Machine-learning estimates, not calculations

According to surrogate r2SCAN+rVV10, Ccce AuSn4(010) on Fm-3m YPo(100) has a work of separation W_sep of 1.26 J m-2.

According to surrogate r2SCAN+rVV10, cubic PtIn₂(110) covered by hexagonal Ti₂GaN(0001) has a work of separation W_sep of 3.48 J m-2.

At the surrogate r2SCAN+rVV10 level, tetragonal MoO₂(100) covered by cubic Co₂MnGa(110) shows a work of separation W_sep of 1.92 J m-2.

According to surrogate r2SCAN+rVV10, Fddd TiSi2(001) on C2/m CuAl(001) has a work of separation W_sep of 2.87 J m-2.

According to surrogate r2SCAN+rVV10, monoclinic NdNbO₄(221̄) covered by orthorhombic NiGe(101) (remark: this method failed a lab check: work of separation) has a work of separation W_sep of 1.23 J m-2.

At the surrogate r2SCAN+rVV10 level, C2/m TaAs2(10-1) on P6422 TaSi2(10-10) shows a work of separation W_sep of 2.05 J m-2.

At the surrogate r2SCAN+rVV10 level, tetragonal CaZnF₄(001) covered by rhombohedral Y₂C(101̄4) (remark: this method failed a lab check: work of separation) shows a work of separation W_sep of 2.25 J m-2.

At the surrogate r2SCAN+rVV10 level, hexagonal Ru₇B₃(112̄0) covered by orthorhombic MoGe₂(100) shows a work of separation W_sep of 3.99 J m-2.

According to surrogate r2SCAN+rVV10, rhombohedral Ba₃P₂O₈(011̄5) covered by hexagonal Mg(0001) (remark: this method failed a lab check: work of separation) has a work of separation W_sep of 0.72 J m-2.

According to surrogate r2SCAN+rVV10, tetragonal XeF₂(101) covered by cubic Ni(110) (remark: this method failed a lab check: work of separation) has a work of separation W_sep of 2.58 J m-2.

According to surrogate r2SCAN+rVV10, orthorhombic MgGeN₂(010) covered by tetragonal CuGaS₂(110) has a work of separation W_sep of 0.9 J m-2.

According to surrogate r2SCAN+rVV10, orthorhombic PdGe(011) covered by trigonal PtTe₂(0001) has a work of separation W_sep of 0.87 J m-2.

At the surrogate r2SCAN+rVV10 level, WB(112) covered by Mg(0001) (remark: this method has passed no lab check, and failed one on pairs that react) shows a work of separation W_sep of 2.37 J m-2.

At the surrogate r2SCAN+rVV10 level, VC(001) covered by Ca(001) (remark: this method has passed no lab check, and failed one on pairs that react) shows a work of separation W_sep of 1.83 J m-2.

At the surrogate r2SCAN+rVV10 level, C2/m TaSb2(10-1) on I4/mcm BaTe2(100) (remark: this method failed a lab check: work of separation) shows a work of separation W_sep of 0.61 J m-2.

At the surrogate r2SCAN+rVV10 level, cubic PrHg(111) covered by hexagonal Pr(0001) shows a work of separation W_sep of 1.86 J m-2.

At the surrogate r2SCAN+rVV10 level, P4/mmm NbRu(111) on Fdd2 Au2O3(110) (remark: this method failed a lab check: work of separation) shows a work of separation W_sep of 6.56 J m-2.

At the surrogate r2SCAN+rVV10 level, hexagonal Pr(0001) covered by cubic Cr(100) shows a work of separation W_sep of 2.31 J m-2.

At the surrogate r2SCAN+rVV10 level, cubic KZnF₃(100) covered by cubic Hg₃S₂Cl₂(100) shows a work of separation W_sep of 0.51 J m-2.

At the surrogate r2SCAN+rVV10 level, Fm-3m HfN(100) on Cmcm LaRh(111) shows a work of separation W_sep of 1.84 J m-2.

According to surrogate r2SCAN+rVV10, orthorhombic SiSe₂(010) covered by cubic Na(100) (remark: this method failed a lab check: work of separation) has a work of separation W_sep of 1.3 J m-2.

According to surrogate r2SCAN+rVV10, cubic Ni(100) covered by orthorhombic ZrSi(010) has a work of separation W_sep of 4.07 J m-2.

At the surrogate r2SCAN+rVV10 level, orthorhombic Pd₇Se₄(110) covered by hexagonal Ta₂AlC(0001) shows a work of separation W_sep of 4.19 J m-2.

At the surrogate r2SCAN+rVV10 level, cubic Na(110) covered by tetragonal Mn₂Au(001) shows a work of separation W_sep of 1.36 J m-2.